Machine-learning estimates, not calculations

When RbLuO$_{2}$(0001) covered by TiAl(110) is calculated with ML-predicted r2SCAN+rVV10 (remark: this method failed a lab check: work of separation), the interfacial work of separation is 0.44 J/m².
When MgO$_{2}$H$_{2}$(0001) covered by VRh$_{3}$(110) is calculated with ML-predicted r2SCAN+rVV10 (remark: this method failed a lab check: work of separation), the interfacial work of separation is 0.72 J/m².
When P21/c NdPO4(010) on P4/nmm SnO(001) is calculated with ML-predicted r2SCAN+rVV10, the interfacial work of separation is 0.26 J/m².
We ran ML-predicted r2SCAN+rVV10 on P6222 NbGe2(10-10) on Pm-3m CoAl(110) and found that its interfacial work of separation is 3.31 J/m².
We ran ML-predicted r2SCAN+rVV10 on FeNi$_{3}$(111) covered by cubic La(111) and found that its interfacial work of separation is 3.53 J/m².
We ran ML-predicted r2SCAN+rVV10 on Ba(110) bonded to Sc$_{2}$Si$_{2}$O$_{7}$(110) (remark: this method failed a lab check: a work of adhesion's change between two substrates) and found that its interfacial work of separation is 0.74 J/m².
We ran ML-predicted r2SCAN+rVV10 on CdSnAs$_{2}$(101) covered by BaZnO$_{2}$(10$\bar{1}$0) and found that its interfacial work of separation is 0.8 J/m².
We ran ML-predicted r2SCAN+rVV10 on TiGe$_{2}$(111) covered by TaAs(001) and found that its interfacial work of separation is 3.26 J/m².
We ran ML-predicted r2SCAN+rVV10 on P2/c ZnWO4(010) on P-421m BaS3(001) and found that its interfacial work of separation is 0.41 J/m².
When HfSiO$_{4}$(100) covered by NiSi$_{2}$(111) is calculated with ML-predicted r2SCAN+rVV10 (remark: this method failed a lab check: work of separation), the interfacial work of separation is 0.88 J/m².
We ran ML-predicted r2SCAN+rVV10 on LiTa$_{3}$O$_{8}$(010) covered by CoSn(0001) (remark: this method failed a lab check: work of separation) and found that its interfacial work of separation is 1.37 J/m².
We ran ML-predicted r2SCAN+rVV10 on ZrGe$_{2}$(010) covered by Ba$_{3}$SnO(110) and found that its interfacial work of separation is 1.35 J/m².
We ran ML-predicted r2SCAN+rVV10 on SnO$_{2}$(100) covered by CuAu$_{3}$(110) (remark: this method failed a lab check: work of separation) and found that its interfacial work of separation is 1.31 J/m².
We ran ML-predicted r2SCAN+rVV10 on CsICl$_{2}$(01$\bar{1}$2) covered by Rb$_{2}$S(111) and found that its interfacial work of separation is 0.21 J/m².
We ran ML-predicted r2SCAN+rVV10 on TiSb$_{2}$(112) covered by Ta$_{2}$N(0001) and found that its interfacial work of separation is 3.78 J/m².
We ran ML-predicted r2SCAN+rVV10 on Ni(001) on PbWO4(101) (scheelite structure) (remark: this method failed a lab check: a work of adhesion's change between two substrates) and found that its interfacial work of separation is 1.02 J/m².